Values estimated by a neural network for known or invented materials (not calculations)

Crystal	Space group	Theory	Remark	ω_max(Γ) [1/cm]
monoclinic C₃H₄TlN₇O	#4	ML-r2SCAN+rVV10	without LO-TO splitting	3448
rhombohedral Cs₂Sn(IO₃)₆	#148	ML-r²SCAN	without LO-TO splitting	830
Sr2La6Ce3TaN13	Cmcm	ML-r²SCAN	without LO-TO splitting	674
monoclinic Hf₂TiCu₂Pb₂O₁₁	#14	ML-r²SCAN	without LO-TO splitting	766